{"formula": "Lu3AsSe3", "sg": "No. 214", "case": "neutral point defect V(Se), Se-rich", "xc": "ML-r²SCAN+rVV10", "formation energy [eV]": 4.4}
{"formula": "HfP2Se7", "sg": "No. 1", "case": "neutral point defect V(Se), Se-rich", "xc": "ML-r²SCAN+rVV10", "formation energy [eV]": 0.9}
{"formula": "Sc2TeSe2", "sg": "No. 166", "case": "neutral point defect V(Te), Te-rich", "xc": "ML-r²SCAN+rVV10", "formation energy [eV]": 3.4}
{"formula": "Sc-Th-Au compound ScTh4Au5", "sg": "No. 71", "case": "neutral point defect V(Au), Au-rich", "xc": "ML-DFT (r2SCAN)", "formation energy [eV]": 2.1}
{"formula": "Ba-Ag-Zn compound BaAg2Zn3", "sg": "No. 191", "case": "neutral point defect V(Ag), Ag-rich", "xc": "ML-DFT (r2SCAN)", "formation energy [eV]": 0.6}
{"formula": "Zr-Rh-Sn compound ZrRhSn", "sg": "No. 190", "case": "neutral point defect V(Zr), Zr-rich", "xc": "ML-DFT (r2SCAN)", "formation energy [eV]": 3.1}
{"formula": "Na3Mg2NbO6", "sg": "Fddd", "case": "neutral O vacancy, O-rich", "xc": "ML-DFT (r2SCAN)", "formation energy [eV]": 6.8}
{"formula": "CaLu2HfSe6 (calcium lutetium hafnium selenide)", "sg": "No. 63", "case": "neutral point defect V(Se), Se-rich", "xc": "ML-DFT (r2SCAN)", "formation energy [eV]": 4.3}
{"formula": "Cd3O2Se", "sg": "Imm2", "case": "neutral Se vacancy, Se-rich", "xc": "ML-r²SCAN+rVV10", "formation energy [eV]": 1.9}
{"formula": "RaMn(BO3)2", "sg": "No. 148", "case": "neutral point defect V(O), O-rich", "xc": "ML-r²SCAN+rVV10", "formation energy [eV]": 3.4}
{"formula": "CoNi2S4 (cobalt nickel sulfide)", "sg": "No. 74", "case": "neutral point defect V(Co), Co-rich", "xc": "ML-DFT (r2SCAN)", "formation energy [eV]": 2.6}
{"formula": "Sr-Cu-Sn compound Sr2CuSn", "sg": "No. 166", "case": "neutral point defect V(Cu), Cu-rich", "xc": "ML-DFT (r2SCAN)", "formation energy [eV]": 0.1}
{"formula": "Sr-Ir-Zn compound Sr3IrZn", "sg": "No. 59", "case": "neutral point defect V(Ir), Ir-rich", "xc": "ML-DFT (r2SCAN)", "formation energy [eV]": 1.0}
{"formula": "ScGa4N5 (scandium gallium nitride)", "sg": "No. 12", "case": "neutral point defect V(N), N-rich", "xc": "ML-DFT (r2SCAN)", "formation energy [eV]": 2.3}
{"formula": "Y9As2AuNF2", "sg": "P-6m2", "case": "neutral N vacancy, N-rich", "xc": "ML-r²SCAN+rVV10", "formation energy [eV]": 4.2}
{"formula": "Y-Co-Ag-Bi compound Y5CoAgBi", "sg": "No. 69", "case": "neutral point defect V(Bi), Bi-rich", "xc": "ML-DFT-PBEsol", "formation energy [eV]": 3.5}
{"formula": "Na3MnGa3O8 (sodium manganese gallium oxide)", "sg": "No. 166", "case": "neutral point defect V(O), O-rich", "xc": "ML-r²SCAN+U", "formation energy [eV]": 4.2}
{"formula": "As2(TeO3)3", "sg": "P21/c", "case": "neutral O vacancy, O-rich", "xc": "ML-DFT (r2SCAN)", "formation energy [eV]": 2.4}
{"formula": "Hg2BeTe3 (mercury beryllium telluride)", "sg": "No. 9", "case": "neutral point defect V(Te), Te-rich", "xc": "ML-DFT (r2SCAN)", "formation energy [eV]": 1.5}
{"formula": "WMo14Cr", "sg": "P4/mmm", "case": "neutral Mo vacancy, Mo-rich", "xc": "ML-DFT (r2SCAN)", "formation energy [eV]": 2.9}
{"formula": "Sr-Pt-Au compound SrPtAu6", "sg": "No. 123", "case": "neutral point defect V(Au), Au-rich", "xc": "ML-DFT (r2SCAN)", "formation energy [eV]": 0.3}
{"formula": "Pd(SeO3)2", "sg": "No. 147", "case": "neutral point defect V(O), O-rich", "xc": "ML-r²SCAN+U", "formation energy [eV]": 1.7}
{"formula": "Be13C5N2", "sg": "No. 8", "case": "neutral point defect V(N), N-rich", "xc": "ML-DFT (r2SCAN)", "formation energy [eV]": 5.5}
{"formula": "Ti4GaSiC2", "sg": "No. 187", "case": "neutral point defect V(Ti), Ti-rich", "xc": "ML-DFT (r2SCAN)", "formation energy [eV]": 4.9}